# Approximate values from a learned model for real and hypothetical materials

Calculations on interstitial Sn in SnSiO4 in Cmmm with ML-r2SCAN with HSE06 band edges (remark: further charges may be stable) yield a (+1/0) level relative to the valence band maximum of 3.71 eV.
Calculations on substitutional Mo on the Zr site (Mo_Zr) in ZrHf7O16 in P1 with ML-r2SCAN with HSE06 band edges (remark: further charges may be stable) yield a (+1/0) level relative to the valence band maximum of 2.80 eV.
Calculations on In vacancy in In3Al8SbP12 in P-1 with ML-DFT-HSE06 (remark: further charges may be stable) yield a (+1/0) level relative to the valence band maximum of 0.31 eV.
With ML-DD-RSH-CAM, we obtain for a vacant O site (Va_O) in CaSiO3 in C2/c (remark: further charges may be stable) a (+1/0) level relative to the valence band maximum of 4.70 eV.